Estimates, from a fitted model

For each compound: ML-estimated refractive index; ML-estimated volume modulus [GPa]; ML-estimated Young's modulus E [GPa]
HgCl$_{0.96}$H$_{0.04}$ = 2.02 17.8 19.5
K6Se2ClN8F = 1.66 19.3 25.1
Sc$_{0.99}$Y$_{0.01}$PO$_{4}$ = 1.84 170 215
LiFe(TiO$_{3}$)$_{2}$ (space group C2/c) = 2.36 158 190
WCl$_{4}$ = 2.23 19.0 27.1
Co2Mg(FeO3)2 = 2.32 170 176
NaTiAlO$_{4}$ = 1.75 82 107
ZrS$_{0.16}$Se$_{1.84}$ = 3.71 37.0 58
SrLi$_{8}$Si$_{3}$B$_{2}$O$_{14}$ = 1.62 85 130
LiYSe$_{4}$ = 3.13 47.7 60
SrCl$_{2}$O$_{7}$H$_{2}$ = 1.56 31.0 35.2
Cs2Sn5I12 = 2.63 12.2 18.1
Sr$_{0.31}$Zn$_{0.0062}$Cu$_{0.3038}$Ni$_{0.38}$F$_{2}$ = 1.49 66 74
H$_{2}$Cd$_{2}$S$_{3}$O$_{12}$ = 1.63 37.9 51
LiAlH$_{2}$C$_{3}$O$_{9}$ = 1.57 46.2 77
TiCe9O20 = 2.41 199 206